Estimates for ideal, clean interfaces

ZrTe5 (010) [Cmcm]/NiGe (101) [Pnma] interface; estimated r²SCAN+rVV10; work of separation: 1.02 J/m²
K2S (110) [Fm-3m]/CaGeN2 (110) [I-42d] interface; estimated r²SCAN+rVV10; work of separation: 0.61 J/m²
B6As (0001) [R-3m]/ZnO2H2 (001) [P212121] interface; estimated r²SCAN+rVV10; work of separation: 2.6 J/m²
Ta2C (01-11) [P-3m1]/PtCoO2 (0001) [R-3m] interface; estimated r²SCAN+rVV10; work of separation: 6.03 J/m²
BaO2 (001) [I4/mmm]/CsPbBr3 (100) [Pm-3m] interface; estimated r²SCAN+rVV10; work of separation: 0.41 J/m²
P63/mmc Tm(10-10) on I41/amd Mo2N(101); estimated r²SCAN+rVV10; work of separation: 3.95 J/m²
Pt3Ge (101) [I4/mcm]/ScPt3 (100) [Pm-3m] interface; estimated r²SCAN+rVV10; work of separation: 3.79 J/m²
Cu2GeSe3 (010) [Cc]/BaTiO3 (100) [Amm2] interface; estimated r²SCAN+rVV10; work of separation: 0.58 J/m²
P6422 TaSi2(10-10) on Fm-3m ZrN(100); estimated r²SCAN+rVV10; work of separation: 2.7 J/m²
Pt (100) [Fm-3m]/Co2MnSn (110) [Fm-3m] interface; estimated r²SCAN+rVV10; work of separation: 4.5 J/m²
BaF2 (111) [Fm-3m]/BaO2 (001) [I4/mmm] interface; estimated r²SCAN+rVV10; work of separation: 0.57 J/m²
NiAl (110) [Pm-3m]/WN (10-12) [P-6m2] interface; estimated r²SCAN+rVV10; work of separation: 3.49 J/m²
AuSn (0001) [P63/mmc]/BaCu2Se2 (101) [Pnma] interface; estimated r²SCAN+rVV10 (remark: this method failed a lab check: work of separation); work of separation: 1.29 J/m²
BiF3 (010) [Pnma]/KLaTe2 (01-12) [R-3m] interface; estimated r²SCAN+rVV10; work of separation: 0.87 J/m²
P-6m2 MoC(10-10) on P4/nmm PaAs2(001); estimated r²SCAN+rVV10; work of separation: 2.7 J/m²
Pd4Se (001) [P-421c]/ThGe (100) [Fm-3m] interface; estimated r²SCAN+rVV10; work of separation: 3.33 J/m²
Pm-3m MgAg(110) on Pm-3m ThTe(111); estimated r²SCAN+rVV10; work of separation: 1.6 J/m²
TbN (100) [Fm-3m]/ZrO2 (110) [Fm-3m] interface; estimated r²SCAN+rVV10; work of separation: 2.17 J/m²
SrHBr (001) [P4/nmm]/Ge2Sb2Te5 (0001) [P-3m1] interface; estimated r²SCAN+rVV10; work of separation: 0.2 J/m²
I4/mmm TiAl3(001) on Fm-3m HoAs(100); estimated r²SCAN+rVV10; work of separation: 1.66 J/m²
Ag (001) on a NbC (001) (rock salt type) substrate; estimated r²SCAN+rVV10 (remark: this method has passed no lab check, and failed one on pairs that react); work of separation: 1.66 J/m²
CsAuCl3 (112) [I4/mmm]/Cs2TeCl6 (110) [Fm-3m] interface; estimated r²SCAN+rVV10; work of separation: 0.18 J/m²
Cd (0001) [P63/mmc]/Hf2Ge (112) [I4/mcm] interface; estimated r²SCAN+rVV10; work of separation: 2.14 J/m²
AlPO4 (0001) [P3121]/Sr4P2O (101) [I4/mmm] interface; estimated r²SCAN+rVV10; work of separation: 2.22 J/m²
MoO2 (10-1) [P21/c]/NiTe2 (0001) [P-3m1] interface; estimated r²SCAN+rVV10; work of separation: 0.3 J/m²
Fm-3m CaSe(100) on Pnma BaH2(001); estimated r²SCAN+rVV10; work of separation: 0.51 J/m²
V2C (010) [Pbcn]/Li2PdO2 (011) [Immm] interface; estimated r²SCAN+rVV10 (remark: this method failed a lab check: work of separation); work of separation: 2.96 J/m²
P63/mmc Hf(10-11) on C2/c ZnSiO3(010); estimated r²SCAN+rVV10 (remark: this method failed a lab check: work of separation); work of separation: 2.47 J/m²
TiC (100) [Fm-3m]/Mo3Si (100) [Pm-3n] interface; estimated r²SCAN+rVV10; work of separation: 2.78 J/m²
P63/mmc BN(0001) on F-43m ThNiSn(110); estimated r²SCAN+rVV10; work of separation: 0.4 J/m²
P63/mmc Ti(10-10) on Fm-3m SrSe(100); estimated r²SCAN+rVV10 (remark: this method failed a lab check: work of separation); work of separation: 1.58 J/m²
P21/c Pt5Se4(001) on Fd-3m C(111); estimated r²SCAN+rVV10 (remark: this method failed a lab check: work of separation); work of separation: 2.17 J/m²